Surrogate-model predictions

According to ML-predicted HSE06, diffusion of the B_Si-V_Si complex in diamond-cubic elemental silicon in Fd-3m (2- charge state) has a migration barrier of 2.23 eV.
At the ML-HSE06 level, interstitial C (C_i) diffusion in garnet Y3Al5O12 in Ia-3d (2- charge state) shows a migration barrier of 1.62 eV.
At the estimated r2SCAN level, diffusion of the Zr_Y-V_Y complex in rhombohedral yttrium oxide fluoride in R-3m (2- charge state) shows a migration barrier of 3.14 eV.
At the surrogate r2SCAN level, interstitial C (C_i) diffusion in orthorhombic disilicon dinitride oxide in Cmc21 (2- charge state) shows a migration barrier of 2.12 eV.
According to ML-estimated HSE06, interstitial Mn (Mn_i) diffusion in monoclinic hafnium dioxide in P21/c (1+ charge state) has a migration barrier of 3.08 eV.
At the ML-r2SCAN level, diffusion of the Cd_Ta-V_Ta complex in rock-salt tantalum(IV) carbide in Fm-3m shows a migration barrier of 4.56 eV.
According to estimated r2SCAN, N migration by the vacancy mechanism in SiC in F-43m (3C, on Si's site, paired with a vacancy of Si, charge 0) has a migration barrier of 5.79 eV.
At the estimated HSE06 level, diffusion of the Zn_Al-V_Al complex in corundum aluminium oxide in R-3c (3- charge state) shows a migration barrier of 2.37 eV.
At the ML-predicted r2SCAN level, interstitial Co (Co_i) diffusion in tetragonal zirconium oxide in P42/nmc (2+ charge state) shows a migration barrier of 1.83 eV.
According to surrogate r2SCAN, Au migration by the interstitial mechanism in AlAs in F-43m (zinc-blende, charge +1) has a migration barrier of 0.49 eV.
According to ML-predicted r2SCAN, interstitial Y (Y_i) diffusion in rhombohedral lithium metatantalate in R3c (3+ charge state) has a migration barrier of 2.91 eV.
At the ML-predicted r2SCAN level, Sb migration by the interstitial mechanism in CaF2 in Fm-3m (fluorite-type, charge +1) shows a migration barrier of 1.15 eV.
According to estimated r2SCAN, diffusion of the Cd_Ge-V_Ge complex in diamond-cubic germanium in Fd-3m (2+ charge state) has a migration barrier of 1.04 eV.
According to estimated r2SCAN, diffusion of the I_O-V_O complex in wurtzite zinc monoxide in P63mc (1+ charge state) has a migration barrier of 2.67 eV.
According to ML-predicted r2SCAN, interstitial S (S_i) diffusion in wurtzite beryllium monoxide in P63mc (2+ charge state) has a migration barrier of 2.24 eV.
According to ML-estimated r2SCAN, interstitial Mo (Mo_i) diffusion in rutile titanium(IV) oxide in P42/mnm (4+ charge state) has a migration barrier of 1.58 eV.
At the ML-r2SCAN level, P migration by the interstitial mechanism in GaSb in F-43m (zinc-blende, charge 0) shows a migration barrier of 0.55 eV.
At the ML-HSE06 level, interstitial Be (Be_i) diffusion in zinc-blende ZnTe in F-43m (2+ charge state) shows a migration barrier of 0.59 eV.
At the ML-predicted HSE06 level, interstitial C (C_i) diffusion in zinc-blende ZnSe in F-43m (2+ charge state) shows a migration barrier of 1.13 eV.
At the ML-r2SCAN level, interstitial vanadium diffusion in zinc-blende gallium monophosphide in F-43m (4+ charge state) shows a migration barrier of 2.02 eV.
According to ML-predicted r2SCAN, F migration by the interstitial mechanism in Cu2O in Pn-3m (cuprite, charge +1) has a migration barrier of 0.87 eV.
At the ML-predicted HSE06 level, interstitial Si (Si_i) diffusion in tetragonal tin(II) oxide in P4/nmm (4+ charge state) shows a migration barrier of 1.51 eV.
At the estimated r2SCAN level, interstitial C (C_i) diffusion in zircon-type ZrSiO4 in I41/amd (2- charge state) shows a migration barrier of 1.29 eV.
At the ML-r2SCAN level, diffusion of the Cu_N-V_N complex in WC-type tantalum(III) nitride in P-6m2 shows a migration barrier of 4.19 eV.
According to ML-r2SCAN, interstitial vanadium diffusion in ordered zinc-blende Si0.5Ge0.5 in F-43m (1+ charge state) has a migration barrier of 0.99 eV.
According to ML-predicted HSE06, interstitial Ru (Ru_i) diffusion in ordered zinc-blende In0.5Ga0.5As in P-4m2 (2+ charge state) has a migration barrier of 0.95 eV.
At the ML-r2SCAN level, interstitial K (K_i) diffusion in rutile tin(IV) oxide in P42/mnm (1+ charge state) shows a migration barrier of 0.37 eV.
According to surrogate HSE06, interstitial Cr (Cr_i) diffusion in diamond-cubic carbon in Fd-3m (1+ charge state) has a migration barrier of 1.97 eV.
According to surrogate r2SCAN, interstitial I (I_i) diffusion in β-gallia in C2/m (1- charge state) has a migration barrier of 0.79 eV.
According to ML-r2SCAN, diffusion of the Se_O-V_O complex in rutile germanium oxide in P42/mnm (2+ charge state) has a migration barrier of 2.98 eV.
At the estimated HSE06 level, interstitial Cr (Cr_i) diffusion in orthorhombic yttrium(III) fluoride in Pnma (1+ charge state) shows a migration barrier of 1.27 eV.